Estimates, from a fitted model

For each compound: ML-estimated highest phonon frequency [meV]; ML-estimated enthalpy of formation [eV/atom]; ML-estimated total thermal conductivity [W/mK]; ML-estimated melting temperature [kelvins]
SiGeO3, 118 -2.38 8 1000
In1.74Ga0.26O3, 82.3 -1.95 8 2000
P2.85V0.15SeO, 130 -0.62 2.7 710
Ga2MoSO7, 136 -1.87 2.2 1100
rhombohedral Co2InGaS6 (No. 146), 48.4 -0.66 2.5 1200
orthorhombic Li3S4Ta (No. 31), 61.3 -1.33 2.9 1100
Mg(ONa)2 (P-3m1), 60.9 -2.13 8 1600
Mg3Ti2O7, 93.3 -3.23 5.0 2000
La2MnNi0.96Zn0.04O6Pb0.1, 81.8 -2.80 2.8 1900
Cu3TeBrO3, 74.4 -0.73 0.9 940
LiP2RuO7, 147 -2.20 3.9 1200
Nd0.2La0.8RhC2, 146 -0.42 4.1 1900
orthorhombic Ba2AgAl3 (No. 70), 34.5 -0.33 8 1100
Y2Al6SnBi8S26, 55.3 -0.91 0.65 1100
Cu3O2Br2, 78.3 -0.68 2.9 970
hexagonal AgC2Pd (No. 187), 190 0.40 21 1200
Y4Zn2SiS10, 64.3 -1.79 1.3 1500
LiAgN2, 168 0.16 10 730
AsCl3O (Pna21), 108 -0.82 1.1 290
Sr2InFeO5, 84.7 -2.45 4.6 1900
TeS2, 46.6 0.00 1.8 570
MgMoH2Cl2O4, 294 -1.76 2.1 710
TiGe5, 37.1 -0.21 23 960
cubic CdH2 (No. 225), 163 0.17 3.8 470